Neural-network predictions for real and hypothetical materials:

AlOF (P4_12_12)
functional: ML-r2SCAN
mean electron effective mass: 0.5 m_e

SrGePdO5 (P2_1/m), carriers: electrons
functional: ML-HSE06 with spin-orbit coupling where it matters, over all directions
mean electron effective mass: 1.3 m_e